These calculated values have been blurred a little, so none is exact

crystal  space group  case  functional  remark  result
bulk 2H-MoS2  -  F on S's site next to Re on Mo's site  approximate HSE06  -  depth of the +1/0 level below the CBM 1.18 eV
diamond cubic Si  Fd-3m  extra Si atom between lattice sites paired with a single Pt atom replacing Si at nearest-neighbour distance  approximate HSE06  Pt_Si–Si_i(+1) has rearranged away from the named sites; Pt_Si–Si_i(0) has rearranged away from the named sites  depth of the +1/0 level below the CBM 1.26 eV
zinc-blende BAs  -  complex of substitutional As on the B sublattice and Be substituting for B  approximate HSE06  -  energy of the +1/0 transition below the conduction band bottom 1.08 eV
polar orthorhombic HfO2  -  first-neighbour pair formed by a vacant Hf site and Ti occupying one Hf site  approximate HSE06  Ti_Hf–v_Hf(-4) may not be converged; Ti_Hf–v_Hf(-5) may not be converged; Ti_Hf–v_Hf can rearrange into a lower defect  distance of the -4/-5 level below the conduction band 1.55 eV
zircon (ZrSiO4)  -  vacant Si site as a nearest neighbour of one F atom in place of a host O atom  approximate HSE06  F_O–v_Si can rearrange into a lower defect  CBM-referenced depth of ε(0/-3) 3.68 eV
monoclinic ZrO2  -  Nb on Zr's site next to interstitial H  approximate HSE06  -  energy of the 0/-1 transition below the conduction band bottom 1.16 eV
β-SiC  -  single C vacancy in the first coordination shell of the C vacancy  approximate HSE06  -  CBM-referenced depth of ε(+2/+1) 0.91 eV
theta-Al2O3  -  Si substituting for Al and a vacant O site on neighbouring sites  approximate HSE06  -  charge transition level (+1/0) below the conduction band minimum 0.87 eV
bixbyite In2O3  -  complex of C in place of one O atom and a C atom occupying an O site  approximate HSE06  C_O–C_O(+8) is lower with its parts further apart; C_O–C_O(+8) may not be converged; C_O–C_O(+6) may not be converged; a level of C_O–C_O may be missing  +8/+6 level below the conduction band minimum 2.17 eV
β-Si3N4  -  P occupying one Si site in the first coordination shell of a single C atom replacing Si  approximate HSE06  C_Si–P_Si(-5) can rearrange into a lower defect; C_Si–P_Si(-5) has rearranged away from the named sites; the host may rearrange around C_Si–P_Si(-5); C_Si–P_Si(-5) may not be converged; some electrons of C_Si–P_Si(-5) may be the host's own  distance of the -3/-5 level below the conduction band 0.37 eV
wurtzite GaN  P63mc  F on N's site next to P on N's site  approximate HSE06  -  ε(+2/0) measured down from the conduction band edge 0.68 eV
rutile GeO2  -  one F atom in place of a host O atom immediately neighbouring a vacant Ge site  approximate HSE06  F_O–v_Ge(+2) can rearrange into a lower defect; the host may rearrange around F_O–v_Ge(+2); a lower state of F_O–v_Ge(+2) may be missing; F_O–v_Ge(+1) can rearrange into a lower defect; the host may rearrange around F_O–v_Ge(+1); F_O–v_Ge can rearrange into a lower defect  depth of the +2/+1 level below the CBM 3.2 eV
zinc-blende GaP  F-43m  S on P's site next to a vacancy of Ga  approximate HSE06  -  E_C − ε(-1/-2) 1.13 eV
C  Fd-3m  Si at a site normally held by C and Mg occupying one C site on neighbouring sites  approximate HSE06  -  transition level below conduction band (-1/-2) -0.12 eV